Surrogate-model predictions for real and hypothetical materials (not calculations).

ML-r2SCAN run on Ga [I41/amd], dilute Ge solute finished: solution enthalpy referenced to the pure solute element = 0.54 eV
ML-HSE06 run on As₂Hf₃N₂ [C2/m, monoclinic] finished: predicted bandgap energy = 0.06 eV
ML-r2SCAN run on crystalline Zr3MoC4 on amorphous ZrO2 (remark: a learned potential made the glass) finished: work of separation W_sep without relaxation = 2.07 J m⁻²
ML-r2SCAN run on K8Rb4GdY3F24 [P1] finished: conduction-band effective mass = 0.64 m_e
ML-DD-RSH-CAM run on B₂CaO₆Si [R3̄, rhombohedral], lithium at the calcium position (Li_{Ca}) (remark: further charges may be stable) finished: E(−/0) - E_VBM = 2.65 eV
ML-r2SCAN run on NiSr₃Zr₅ [Imm2, orthorhombic] finished: K_0 = 39.4 GPa
ML-r2SCAN with HSE06 band edges run on ZnS (zinc sulfide) [F4̄3m, cubic], holmium at the zinc position (Ho_{Zn}), defect formation energy minimized over growth conditions (remark: further charges may be stable) finished: formation energy with the Fermi level at midgap = 1.11 eV
ML-HSE06 run on AgCs₂F₁₂Fe₃ [P1̄, triclinic] finished: predicted bandgap energy = 3.08 eV